Rough figures, taken from calculations and perturbed at random

## GaN, nitrogen-indium pair (N$_\text{i}$–In$_\text{Ga}$)
approximate hybrid DFT (HSE06) results
pair binding energy for E$_{F}$ at midgap (energy released on pairing): -0.24 eV

## bulk 2H-WSe$_{2}$ (P6$_{3}$/mmc, hexagonal), He$_\text{i}$ diffusion, q = 0
approximate hybrid DFT (HSE06) results
migration barrier in the (0 0 1) plane: 0.65 eV

## Si, oxygen-nitrogen pair (O$_\text{i}$–N$_\text{Si}$)
approximate hybrid DFT (HSE06) results
E$_{c}$ − ε(+1/0): 0.63 eV

## 4H-SiC, carbon-arsenic pair (C$_\text{i}$–As$_\text{Si}$)
approximate hybrid DFT (HSE06) results
ε(+3/+2) − E$_{v}$: 0.62 eV

## AlN, calcium-beryllium pair (Ca$_\text{Al}$–Be$_\text{Al}$)
approximate hybrid DFT (HSE06) results
remark: the host may rearrange around Be_Al–Ca_Al(+2); the host may rearrange around Be_Al–Ca_Al(+1)
ε(+2/+1) − E$_{v}$: -0.23 eV

## beta-Ga2O3 (C2/m), Al on Ga's site next to a vacancy of Ga
approximate hybrid DFT (HSE06) results
remark: the host may rearrange around Al_Ga–v_Ga(-2); Al_Ga–v_Ga can rearrange into a lower defect; the host may rearrange around v_Ga(-2); v_Ga can rearrange into a lower defect
pair binding energy for Al$_\text{Ga}^{×}$ + V$_\text{Ga}$′′ ⇌ (Al$_\text{Ga}$–V$_\text{Ga}$)′′ (energy released on pairing): 0.31 eV

## ZnO, vacancy-vacancy pair (V$_\text{Zn}$–V$_\text{Zn}$)
approximate hybrid DFT (HSE06) results
remark: the host may rearrange around v_Zn–v_Zn(-1)
pair binding energy for E$_{F}$ at midgap (energy released on pairing): 0.65 eV

## monoclinic ZrO$_{2}$, yttrium-hafnium pair (Y$_\text{Zr}$–Hf$_\text{Zr}$)
approximate hybrid DFT (HSE06) results
ε(+1/0) − E$_{v}$: 0.5 eV

## HfZrO$_{4}$ (Pc, monoclinic), strontium incorporated on the hafnium sublattice (Sr$_\text{Hf}$), an ordered alloy
approximate hybrid DFT (HSE06) results
ε(0/-2) − E$_{v}$: 1.04 eV

## alpha-quartz SiO2 (P3221), S on O's site next to interstitial K
approximate hybrid DFT (HSE06) results
remark: the host may rearrange around S_O–K_i(0)
pair binding energy for neutral pair from neutral constituents (energy released on pairing): 1.01 eV

## alpha-Al$_{2}$O$_{3}$, silicon-nitrogen pair (Si$_\text{Al}$–N$_\text{O}$)
approximate hybrid DFT (HSE06) results
pair binding energy for N$_\text{O}$′ + Si$_\text{Al}^{•}$ ⇌ (N$_\text{O}$–Si$_\text{Al}$)$^{×}$ (energy released on pairing): 1.26 eV

## CuAu-type InGaAs$_{2}$, vacancy-silicon pair (V$_\text{As}$–Si$_\text{In}$), an ordered alloy
approximate hybrid DFT (HSE06) results
pair binding energy for E$_{F}$ at the VBM (energy released on pairing): -0.6 eV

## MgO, Zn$_\text{i}$ diffusion, q = 0
approximate DFT (r2SCAN) results
E$_{mig}$ for 3D diffusion: 1.01 eV

## hafnon (HfSiO$_{4}$), vacancy-phosphorus pair (V$_\text{O}$–P$_\text{Si}$)
approximate hybrid DFT (HSE06) results
pair binding energy for P$_\text{Si}^{•}$ + V$_\text{O}^{×}$ ⇌ (P$_\text{Si}$–V$_\text{O}$)$^{•}$ (energy released on pairing): 1.31 eV

## HfO$_{2}$ (Pca2$_{1}$, orthorhombic), vacancy-lanthanum pair (V$_\text{O}$–La$_\text{Hf}$)
approximate hybrid DFT (HSE06) results
pair binding energy for neutral pair from neutral constituents (energy released on pairing): 3.78 eV

## InP (F-43m), As migration by the vacancy mechanism, zinc-blende, on P's site, paired with a vacancy of P, charge -1
approximate hybrid DFT (HSE06) results
E$_{mig}$ for 3D diffusion: 2.14 eV

## C (Fd-3m), S on C's site next to S on C's site
approximate hybrid DFT (HSE06) results
ε(+2/+1) − E$_{v}$: 2.69 eV

## c-In$_{2}$O$_{3}$, molybdenum-gallium pair (Mo$_\text{In}$–Ga$_\text{In}$)
approximate hybrid DFT (HSE06) results
ε(+3/+2) − E$_{v}$: 1.47 eV

## beta-Si3N4 (P63/m), Si on N's site next to Ti on Si's site
approximate hybrid DFT (HSE06) results
remark: some electrons of Si_N–Ti_Si(-3) may be the host's own
ε(-2/-3) − E$_{v}$: 5.18 eV

## GaSb, hydrogen-vacancy pair (H$_\text{i}$–V$_\text{Ga}$)
approximate hybrid DFT (HSE06) results
pair binding energy for V$_\text{Ga}$′′ + H$_\text{i}^{•}$ ⇌ (V$_\text{Ga}$–H$_\text{i}$)′ (energy released on pairing): 1.82 eV

## rhombohedral LaAlO3 (R-3c), vacancy of O next to interstitial H
approximate hybrid DFT (HSE06) results
remark: the atom fills the vacancy
pair binding energy for V$_\text{O}^{×}$ + H$_\text{i}^{•}$ ⇌ (V$_\text{O}$–H$_\text{i}$)$^{•}$ (energy released on pairing): 3.61 eV